junction between InₓAl₁₋ₓAs (x = 0.125) and MgS₁₋ₓTeₓ (x = 0.4375) grown on GaP(110) by ML-HSE06 with spin–orbit coupling (remark: this method failed a lab check) => conduction band discontinuity ΔEc (positive if higher in the second layer) 0.18 eV
junction between MgSe and Al₀.₆₂₅Ga₀.₃₇₅As₀.₃₇₅Sb₀.₆₂₅ grown on Hg₀.₁₂₅Mg₀.₈₇₅Se(001) by ML-HSE06 with spin–orbit coupling (remark: this method failed a lab check) => conduction band discontinuity ΔEc (positive if higher in the second layer) 0.21 eV
junction between InₓGa₁₋ₓAs (x = 0.6875) and Al₀.₂₅Ga₀.₇₅As₀.₈₇₅P₀.₁₂₅ grown on GaAs(001) by ML-HSE06 with spin–orbit coupling (remark: this method failed a lab check) => conduction band discontinuity ΔEc (positive if higher in the second layer) 0.76 eV
junction between AlₓGa₁₋ₓSb (x = 0.3125) and Hg₀.₅₆₂₅Cd₀.₄₃₇₅Se₀.₉₃₇₅Te₀.₀₆₂₅ grown on GaSb(001) by ML-HSE06 with spin–orbit coupling (remark: this method failed a lab check) => conduction band discontinuity ΔEc (positive if higher in the second layer) -1.34 eV
junction between In₀.₆₂₅Al₀.₂₅Ga₀.₁₂₅As and InAs₁₋ₓPₓ (x = 0.625) grown on InP(001) by ML-HSE06 with spin–orbit coupling (remark: this method failed a lab check) => conduction band discontinuity ΔEc (positive if higher in the second layer) -0.08 eV
junction between Si₁₋ₓGeₓ (x = 0.65625) and Si₁₋ₓGeₓ (x = 0.84375) grown on Al₀.₃₁₂₅Ga₀.₆₈₇₅As(110) by ML-HSE06 with spin–orbit coupling (remark: this method failed a lab check) => conduction band discontinuity ΔEc (positive if higher in the second layer) 0.05 eV
Al0.8125Ga0.1875As0.125Sb0.875/In0.0625Al0.9375As0.0625Sb0.9375 on Al0.5625Ga0.4375Sb(001) by ML-HSE06 with spin–orbit coupling (remark: this method failed a lab check) => conduction band discontinuity ΔEc (positive if higher in the second layer) 0.06 eV
junction between GaAs₁₋ₓPₓ (x = 0.25) and InₓGa₁₋ₓP (x = 0.3125) grown on GaAs(110) by ML-HSE06 with spin–orbit coupling (remark: this method failed a lab check) => conduction band discontinuity ΔEc (positive if higher in the second layer) 0.13 eV
junction between AlSb and InP₁₋ₓSbₓ (x = 0.125) grown on InAs(110) by ML-HSE06 with spin–orbit coupling (remark: this method failed a lab check) => conduction band discontinuity ΔEc (positive if higher in the second layer) -1.06 eV
junction between GaAs₁₋ₓSbₓ (x = 0.75) and In₀.₅₆₂₅Al₀.₄₃₇₅As₀.₃₁₂₅Sb₀.₆₈₇₅ grown on GaSb(001) by ML-HSE06 with spin–orbit coupling (remark: this method failed a lab check) => conduction band discontinuity ΔEc (positive if higher in the second layer) 0.30 eV
junction between InₓGa₁₋ₓAs (x = 0.1875) and AlₓGa₁₋ₓSb (x = 0.75) grown on GaAs(001) by ML-HSE06 with spin–orbit coupling (remark: this method failed a lab check) => conduction band discontinuity ΔEc (positive if higher in the second layer) 0.23 eV
junction between In₀.₆₂₅Ga₀.₃₇₅As₀.₆₈₇₅P₀.₃₁₂₅ and InₓGa₁₋ₓAs (x = 0.125) grown on InP(001) by ML-HSE06 with spin–orbit coupling (remark: this method failed a lab check) => conduction band discontinuity ΔEc (positive if higher in the second layer) 0.03 eV
Hg0.375Cd0.125Mg0.5S/GaP0.75Sb0.25 on GaAs(001) by ML-HSE06 with spin–orbit coupling (remark: this method failed a lab check) => conduction band discontinuity ΔEc (positive if higher in the second layer) 0.79 eV
In0.5625Ga0.4375As0.625P0.375/In0.1875Al0.6875Ga0.125As0.125Sb0.875 on InAs(110) by ML-HSE06 with spin–orbit coupling (remark: this method failed a lab check) => conduction band discontinuity ΔEc (positive if higher in the second layer) 1.27 eV
GaAs0.9375P0.0625/Ge0.875Sn0.125 on Si0.25Ge0.75(001) by ML-HSE06 with spin–orbit coupling (remark: this method failed a lab check) => conduction band discontinuity ΔEc (positive if higher in the second layer) -0.13 eV
junction between InP and InₓGa₁₋ₓAs (x = 0.0625) grown on InP(001) by ML-HSE06 with spin–orbit coupling (remark: this method failed a lab check) => conduction band discontinuity ΔEc (positive if higher in the second layer) -0.16 eV